A fitted model's guesses (not calculations).

According to ML-r²SCAN, Ag with Zn in solid solution (850 K) has a grain boundary segregation free energy of -0.14 eV. At the ML-r²SCAN level, Ni with K in solid solution (600 K) shows a grain boundary segregation free energy of -2.01 eV.